Estimated by a model fitted to DFT

{"formula": "hexagonal NbN(10-11) on an Au(100) substrate", "xc": "ML-r2SCAN+rVV10", "W_sep [J m⁻²]": 3.4}
{"formula": "CdTe(110) on a Cu3VS4(110) substrate", "xc": "ML-r2SCAN+rVV10", "W_sep [J m⁻²]": 0.5}
{"formula": "MoC(10-10) on an YPtSb(100) substrate", "xc": "ML-r2SCAN+rVV10", "remark": "this method failed a lab check: work of separation", "W_sep [J m⁻²]": 2.6}
{"formula": "Zr3O(0001) on a LaGa2(0001) substrate", "xc": "ML-r2SCAN+rVV10", "W_sep [J m⁻²]": 3.4}
{"formula": "TbHg(100) on a Zr3Te(100) substrate", "xc": "ML-r2SCAN+rVV10", "W_sep [J m⁻²]": 2.5}
{"formula": "P63/mmc NiSb(0001) on P21/m PbTi3O7(001)", "xc": "ML-r2SCAN+rVV10", "remark": "this method failed a lab check: work of separation", "W_sep [J m⁻²]": 1.8}
{"formula": "P63/mmc Dy(0001) on I41/amd MoB(001)", "xc": "ML-r2SCAN+rVV10", "W_sep [J m⁻²]": 3.8}
{"formula": "YGa2(0001) on a RuO2(101) substrate", "xc": "ML-r2SCAN+rVV10", "W_sep [J m⁻²]": 3.9}
{"formula": "Au(110) on a NiCl2(0001) substrate", "xc": "ML-r2SCAN+rVV10", "remark": "this method failed a lab check: work of separation", "W_sep [J m⁻²]": 0.4}
{"formula": "Im-3m V(110) on P63/mmc Mg(0001)", "xc": "ML-r2SCAN+rVV10", "W_sep [J m⁻²]": 2.6}
{"formula": "orthorhombic BiVO4(010) on an AlInN2(110) [wurtzite (10-10)] substrate", "xc": "ML-r2SCAN+rVV10", "W_sep [J m⁻²]": 1.3}
{"formula": "Cr5B3(101) on a CsPbCl3(100) substrate", "xc": "ML-r2SCAN+rVV10", "remark": "this method failed a lab check: work of separation", "W_sep [J m⁻²]": 1.5}